Predictions of a model fitted to DFT (not first-principles results)

When Ge6H14N2O2Cu (space group P-1) is calculated with ML-r2SCAN+rVV10, the average electron effective mass is 1.45 m_e.
When NpCe2K3Se6 (space group C2/m, No. 12) is calculated with ML-HSE06 with spin-orbit coupling where it matters, over all directions, the average electron effective mass is 2.8 m_e.
We ran ML-r2SCAN+rVV10 on SiSnAs2Se2 (space group P21/c, No. 14) and found that its average electron effective mass is 0.49 m_e.
We ran ML-r2SCAN+rVV10 on BiInS3 (space group Ama2) and found that its average electron effective mass is 0.40 m_e.
We ran ML-DFT (r2SCAN) on Tl2TiB2O6 (space group R-3m, No. 166) and found that its average electron effective mass is 2.10 m_e.
We ran ML-DFT (r2SCAN) on SiPN3 (space group I41md, No. 109) and found that its average electron effective mass is 0.64 m_e.
We ran ML-r2SCAN+rVV10 on Pu3CaSr2Br12Cl6 (space group R-3, No. 148) and found that its average electron effective mass is 23.5 m_e.
When Na4SiSe4 (space group Pnma, No. 62) is calculated with ML-DFT (r2SCAN), the average electron effective mass is 0.35 m_e.
We ran ML-r2SCAN+rVV10 on C4H4O3N2 (space group P212121, No. 19) and found that its average electron effective mass is 7.0 m_e.
When Ni4H7N7O4 (space group P-1, No. 2) is calculated with ML-r2SCAN+rVV10, the average electron effective mass is 7.3 m_e.
We ran ML-DFT (r2SCAN) on Sn4AgCu3Tb12Se28 (space group P-1, No. 2) and found that its average electron effective mass is 0.61 m_e.
When SrRh2P4O14 (space group P-1, No. 2) is calculated with ML-r2SCAN+U, the average electron effective mass is 2.47 m_e.
When Ce2TeS2 (space group P-3m1) is calculated with ML-r2SCAN+rVV10, the average electron effective mass is 7.0 m_e.
We ran ML-r2SCAN+U on TaSr2CeO6 (space group I4/mmm, No. 139) and found that its average electron effective mass is 0.79 m_e.
We ran ML-DFT (r2SCAN) on Ac2SiS5 (space group P21/m, No. 11) and found that its average electron effective mass is 1.08 m_e.
When VGaO4 (space group Pna21, No. 33) is calculated with ML-HSE06 with spin-orbit coupling where it matters, over all directions, the average electron effective mass is 5.6 m_e.
When CsBePaTe4 (space group P21/m) is calculated with ML-r2SCAN+rVV10, the average electron effective mass is 5.7 m_e.
When AgV2O13N3 (space group I-4, No. 82) is calculated with ML-DFT (r2SCAN), the average electron effective mass is 7.9 m_e.
When Cs3LiFeCl6 (space group C2/m) is calculated with ML-r2SCAN+U+rVV10, the average electron effective mass is 24.6 m_e.
We ran ML-r2SCAN+U on CrSiAs2O8 (space group P21/m, No. 11) and found that its average electron effective mass is 0.75 m_e.
We ran ML-r2SCAN+rVV10 on AuBaAsSe3 (space group C2, No. 5) and found that its average electron effective mass is 0.43 m_e.
When N2H8S2O6Cl2 (space group C2/c, No. 15) is calculated with ML-r2SCAN+rVV10, the average electron effective mass is 0.62 m_e.
When CdNiH22C19N5O8 (space group C2/m) is calculated with ML-r2SCAN+rVV10, the average electron effective mass is 11.5 m_e.
We ran ML-r2SCAN+rVV10 on InAgBa2Te4 (space group I-42m, No. 121) and found that its average electron effective mass is 0.35 m_e.
When C13H16O (space group Cc, No. 9) is calculated with ML-r2SCAN+rVV10, the average electron effective mass is 6.2 m_e.
When ScNaSiO4 (space group Pnma, No. 62) is calculated with ML-r2SCAN+rVV10, the average electron effective mass is 2.56 m_e.
When P24H34N2O2Si2 (space group P-1) is calculated with ML-r2SCAN+rVV10, the average electron effective mass is 3.0 m_e.
When Tb2Sn4PoIr2Se9 (space group R-3m) is calculated with ML-r2SCAN+rVV10, the average electron effective mass is 0.269 m_e.
We ran ML-DFT (r2SCAN) on V3Ra5O12Cl (space group P63/m, No. 176) and found that its average electron effective mass is 13.0 m_e.
We ran ML-r2SCAN, over all directions on YWN3 (space group C2/c) and found that its average electron effective mass is 1.77 m_e.
When Bi2RbK4Cs (space group P-6m2, No. 187) is calculated with ML-DFT (r2SCAN), the average electron effective mass is 0.127 m_e.
We ran ML-r2SCAN+U on CrAl2Y3O9 (space group P-3m1, No. 164) and found that its average electron effective mass is 1.43 m_e.